Calculated results with some random noise added

approximate hybrid DFT (HSE06) run on sapphire (Al2O3), vacant oxygen site complexed with hafnium substituting for aluminum finished: pair binding energy (Hf(Al) (q = -1) + Va(O) (q = 0) ⇌ (Hf(Al)-Va(O)) (q = -1), energy released on pairing) = 2.56 eV
approximate hybrid DFT (HSE06) run on wurtzite GaN [P63mc], C on N's site next to F on N's site finished: E(+1/+2) - E_VBM = 0.37 eV
approximate hybrid DFT (HSE06) run on tungstenite (WS2) [P6_3/mmc], hydrogen in an interstitial position complexed with tantalum substituting for tungsten finished: pair binding energy (neutral defects, energy released on pairing) = 1.89 eV
approximate DFT (r2SCAN) run on GaSb, diffusion of the Be(Ga)-Va(Ga) complex, net charge -4 (remark: The guest and the vacancy have formal charges of one sign, so they may repel, and be kept together only by the definition) finished: ΔEm for 3D migration = 2.47 eV
approximate hybrid DFT (HSE06) run on Si, substitutional selenium impurity complexed with a substitutional gallium impurity finished: pair binding energy (Ga(Si) (q = -1) + Se(Si) (q = +2) ⇌ (Ga(Si)-Se(Si)) (q = +1), energy released on pairing) = 0.98 eV
approximate hybrid DFT (HSE06) run on beta-Ga2O3 [C2/m], C on O's site next to Fe on Ga's site finished: E(+1/+3) - E_VBM = 2.41 eV
approximate hybrid DFT (HSE06) run on beta-Si3N4 [P6_3/m], antisite silicon on the nitrogen sublattice complexed with carbon substituting for nitrogen (remark: the host may rearrange around C_N–Si_N(+4); C_N–Si_N(+4) may not be converged; the host may rearrange around C_N–Si_N(+2)) finished: E(+2/+4) - E_VBM = -0.47 eV
approximate hybrid DFT (HSE06) run on diamond-cubic Ge [Fd-3m], S on Ge's site next to Si on Ge's site finished: pair binding energy (EF at the CBM, energy released on pairing) = -0.13 eV
approximate hybrid DFT (HSE06) run on 2H-MoS2 [P6_3/mmc], selenium substituting for sulfur complexed with nitrogen substituting for sulfur (remark: N_S–Se_S(-1) has its parts in two layers) finished: pair binding energy (N(S) (q = -1) + Se(S) (q = 0) ⇌ (N(S)-Se(S)) (q = -1), energy released on pairing) = 0.11 eV
approximate hybrid DFT (HSE06) run on monoclinic HfO2 [P2_1/c], magnesium substituting for hafnium complexed with carbon substituting for oxygen finished: pair binding energy (C(O) (q = +2) + Mg(Hf) (q = -2) ⇌ (C(O)-Mg(Hf)) (q = 0), energy released on pairing) = 2.2 eV
approximate hybrid DFT (HSE06) run on AlN, vacant aluminum site complexed with germanium substituting for aluminum finished: E(+1/+2) - E_VBM = 0.72 eV
approximate hybrid DFT (HSE06) run on 4H-SiC, vacant silicon site complexed with germanium substituting for silicon (remark: Ge_Si–v_Si(-4) may not be converged; Ge_Si–v_Si can rearrange into a lower defect; at or just beyond a band edge in HSE06) finished: E(−4/−3) - E_VBM = 3.03 eV
approximate hybrid DFT (HSE06) run on cubic Sc2O3 [Ia-3], oxygen divacancy finished: pair binding energy (Va(O) (q = +2) + Va(O) (q = +2) ⇌ (Va(O)-Va(O)) (q = +4), energy released on pairing) = -1.06 eV
approximate hybrid DFT (HSE06) run on C [Fd-3m], substitutional sulfur impurity complexed with a substitutional arsenic impurity (remark: As_C–S_C(-1) has rearranged away from the named sites; the host may rearrange around As_C–S_C(-1)) finished: pair binding energy (As(C) (q = 0) + S(C) (q = -1) ⇌ (As(C)-S(C)) (q = -1), energy released on pairing) = 4.94 eV
approximate hybrid DFT (HSE06) run on α-quartz GeO2, Zr(i) migration, doubly positive (remark: At the highest saddle the closed shell isn't the lowest electronic state) finished: migration energy along [0 0 1] = 2.49 eV
approximate hybrid DFT (HSE06) run on ZnSe, vacant selenium site complexed with chlorine substituting for selenium (remark: the host may rearrange around Cl_Se–v_Se(+1)) finished: E(+1/+3) - E_VBM = 1.43 eV